Estimated by a model fitted to DFT

{"compound": "HfO₂", "space_group": "Pca2₁", "system": "Si_Hf–W_Hf pair", "method": "ML-predicted HSE06 hybrid DFT", "remark": "shallow levels aren't counted", "(−1/−2) thermodynamic transition level below the conduction band edge [eV]": 1.11}